Approximate values from a learned model for real and hypothetical materials:

Crystal & Symmetry & Case & Functional & Defect formation energy [eV] \\
\hline
AuBaGe & No. 186 & neutral vacancy on the Au sublattice, Au-rich & ML-DFT (r2SCAN) & 1.3 \\
MgAu$_{2}$Ca & No. 62 & neutral vacancy on the Mg sublattice, Mg-rich & ML-DFT (r2SCAN) & 1.6 \\
lanthanum iron garnet (Fe$_{5}$La$_{3}$O$_{12}$) & - & neutral vacancy on the La sublattice, La-rich & ML-DFT (r2SCAN) & 12.4 \\
Y$_{6}$Ge$_{2}$PS$_{3}$ & No. 12 & neutral vacancy on the P sublattice, P-rich & ML-r²SCAN+rVV10 & 4.5 \\
ZnCrZr$_{2}$ & No. 123 & neutral vacancy on the Zn sublattice, Zn-rich & ML-DFT (r2SCAN) & 1.9 \\
MgBeTe2 & P2/m & neutral Mg vacancy, Mg-rich & ML-r²SCAN+rVV10 & 3.1 \\
Bi$_{2}$TeSe$_{2}$ & No. 109 & neutral vacancy on the Se sublattice, Se-rich & ML-r²SCAN+rVV10 & 1.8 \\
Sr3LaSiPt3 & P3 & neutral Sr vacancy, Sr-rich & ML-DFT (r2SCAN) & 1.9 \\
GaIn$_{7}$P$_{8}$ & No. 216 & neutral vacancy on the P sublattice, P-rich & ML-r²SCAN+rVV10 & 2.8 \\
Nb$_{2}$Ba$_{4}$O$_{9}$ & No. 165 & neutral vacancy on the O sublattice, O-rich & ML-DFT (r2SCAN) & 5.8 \\
InTa$_{3}$N & No. 63 & neutral vacancy on the N sublattice, N-rich & ML-DFT (r2SCAN) & 2.6 \\
Bi$_{2}$SnCa & No. 122 & neutral vacancy on the Ca sublattice, Ca-rich & ML-r²SCAN+rVV10 & 2.6 \\
Ca3AgScAs2Se2 & Cc & neutral Se vacancy, Se-rich & ML-hybrid DFT (HSE06) & 4.5 \\
LaZnSi3 & I4mm & neutral Zn vacancy, Zn-rich & ML-DFT (r2SCAN) & 0.2 \\
Sr$_{4}$KO$_{5}$ & No. 71 & neutral vacancy on the O sublattice, O-rich & ML-r²SCAN+rVV10 & 0.5 \\
YRb$_{3}$Te$_{3}$ & No. 198 & neutral vacancy on the Te sublattice, Te-rich & ML-r²SCAN+rVV10 & 4.2 \\